Estimates, from a fitted model

# ML-estimated ε_0
AlZnSiHO5 (P21/c) 7.5
Cu3O12STb4 (Pm) 12
Tb2Mn0.2Sn1.8O7 (Fd-3m) 18
SnCoBr2F16 4.6
Ca5Pr3SmPd3O14 18
tin tetrachloride 4.5
Sr5Nb2As2O15 14
CaTi2(BO4)2 20
Rb0.94K0.06H 9
Ba2Ce0.0045Dy0.0135NbO6.036Tb 41
CeScS2N 22
YbFe3B4O12 (R32) 14
Sr2Zn(BrO)2 11
Ti2Pb3Br2O6 41
La2ZnO4 26
KAgTeH6S6 9